formula  symmetry  system  functional  remark  result
FeSi₂AgAs₇  P1̄, no. 2  -  ML-r2SCAN  -  lattice contribution to the thermal conductivity at 300 K (directional average, single isotope per element, r2SCAN + BTE) 3.5 W m-1 K-1
Ca₄IrO₆  R3̄c, no. 167  (0001) face  ML-r2SCAN  -  electron work function 3.16 eV
bilayer Ru3SI7  -  -  ML-r2SCAN+rVV10  this method failed a lab check  work of adhesion (Wad) 0.277 J/m^2
ZnAs₃O₈  P2₁/m, no. 11  -  ML-HSE06  -  heat of formation -1.16 eV atom⁻¹
hexagonal NbN(101̄1)/NaTmS₂(101̄1) Schottky contact  -  -  ML-r2SCAN+rVV10 with HSE06 band edges  this method failed a lab check; 4f levels left out  Schottky barrier Φn 0.42 eV
ZrSnS₃  Pnma, no. 62  substitutional Nb impurity at the Zr site  ML-HSE06  further charges may be stable  ε(+/0) − Ev 0.80 eV
Li₇Co₉B₁₈  I4̄2m, no. 121  -  ML-r2SCAN  -  bulk modulus 168 GPa
MgFeRh₄Al₂  P4/mmm, no. 123  Al and Fe on each other's sites, charge: 0  ML-r2SCAN  -  swap energy ΔE_swap for two nearby atoms 0.19 eV
Ca2As2O7  C2/m  -  ML-r2SCANh  -  heat of formation -2.29 eV atom⁻¹
amorphous SiO₂/HfO₂ interface modified by an oxide layer of 75 at.% Mo and 25 at.% Ba on a cation basis  -  -  ML-r2SCAN  a learned potential made the glass; this method failed a lab check; the HfO2 is largely crystalline  Vt shift -0.675 V
NbRu(101)/t-HfO₂(100) Schottky contact  -  -  ML-r2SCAN+rVV10 with HSE06 band edges  this method failed a lab check  Schottky barrier Φn 1.88 eV
P63/mmc WSe2(0001) on F-43m ZnSe(111)A  -  -  ML-r2SCAN+rVV10  this method failed a lab check  ideal work of separation (W_sep) 0.36 J/m^2